Predictions of a model fitted to DFT for materials that may not exist (not calculations):

crystal; symmetry; system; method; remark; result
Co2FeRhSe6; R3; (11-26) surface; ML-r²SCAN; -; E_vac − E_F 5.27 eV
crystalline Be₃BiN₄ on top of amorphous Al₂O₃; -; -; ML-r²SCAN; a learned potential made the glass; unrelaxed W_ad 1.98 J/m2
Zr₂Sc₂Cd₆SnPd₉; P4/mmm; (112) slab; ML-r²SCAN; -; specific surface energy 1.18 J/m2
BaMn₃RuF₁₁; P6₃; -; ML-r²SCAN; -; estimated VBM–CBM gap 0.67 eV
BiAsS₃; Pnma; neutral missing Bi atom (v_Bi), bismuth-rich environment; ML-r²SCAN+rVV10; -; formation energy 2.55 eV
IrTe₂ on top of N-terminated diamond(111); -; -; ML-r²SCAN with HSE06 band edges; this method failed a lab check; n-type Schottky barrier height 0.98 eV
Ni2In3 on ZnO(10-10); -; -; ML-r²SCAN with HSE06 band edges; this method failed a lab check; n-type Schottky barrier height 0.07 eV
Zr3Ir on Si(111), with segregated Se; -; -; ML-r²SCAN with HSE06 band edges; this method failed a lab check; n-type Schottky barrier height 0.34 eV
KAcSnO₄; I4mm; -; ML-r²SCAN; -; E_f -2.55 eV per atom
strontium metaniobate (SrNb₂O₆); P2₁/c; (012) slab; an ML model of the study of adsorption in HSE06 (starting from r²SCAN's structures); -; adsorption energy E_ads of H at the HSE06 level 0.59 eV
Ho6PuO12; R-3; -; ML-r²SCAN+rVV10; -; incompressibility 162 GPa
monolayer antimonene on Ti(0001); -; -; ML-r²SCAN+rVV10 with HSE06 band edges; this method failed a lab check; n-type Schottky barrier height 0.84 eV
Al2TeS2; Cc; -; ML-r²SCAN; without LO-TO splitting; highest Γ-point phonon frequency 478 cm^-1
MgTi₁₁O₂₀; Cm; -; ML-r²SCAN+U; -; E_f -3.23 eV per atom
YAlSe₂S; Pnma; neutral missing S atom (v_S), sulfur-rich environment; ML-r²SCAN+rVV10; -; formation energy 4.07 eV
CaO₂(001) [I4/mmm] on a SrTe(100) [Fm3̄m] substrate; -; -; ML-r²SCAN+rVV10 with HSE06 band edges; -; valence band lineup (film measured from the substrate) -2.20 eV